Estimated by a model fitted to DFT

1. rock-salt MgO, nearest-neighbour pair of In occupying one Mg site and the C-on-O substitution: estimated HSE06 binding energy of the +7 complex -2.75 eV
2. rhombohedral LaAlO3, Cd on the La site paired with Cl at an O site: ML-estimated HSE06 binding energy evaluated at the valence band's top 0.7 eV
3. β-Si3N4, V_Si-Fe_i complex: ML-predicted HSE06 binding energy for v_Si(-3) + Fe_i(0) → v_Si–Fe_i(-3) 4.06 eV
4. α-Al2O3, vacant Al site paired with a Cu interstitial: ML-HSE06 (remark: shallow levels aren't counted) +2/+1 thermodynamic level (from VBM) 0.66 eV
5. SiC (space group P63mc), -1 state of Fe_C–V_C pair, 4H: ML-estimated r2SCAN hopping barrier for long-range diffusion 3.92 eV
6. zinc-blende GaAs, complex of F in place of one As atom and interstitial Ga: ML-predicted HSE06 charge-conserving binding energy for F_As(-2) + Ga_i(+1) → F_As–Ga_i(-1) 2.48 eV
7. polar orthorhombic HfO2, substitutional iodine on the oxygen sublattice paired with scandium replacing a hafnium atom: ML-estimated HSE06 (remark: shallow levels aren't counted) +2/0 level relative to the VBM 1.32 eV
8. wurtzite ZnO, interstitial H as a nearest neighbour of the La_Zn substitutional defect: ML-predicted HSE06 energy released by the reaction La_Zn(+1) + H_i(+1) + 2 e⁻ → La_Zn–H_i(0) -0.22 eV